Crystal & Method & Remark & Band offset VBM(first layer) − VBM(second layer) [eV] \\
\hline
In0.25Ga0.75Sb/InAs0.9375Sb0.0625 on InP(110) & ML-HSE06 with spin–orbit coupling & this method failed a lab check & 0.70 \\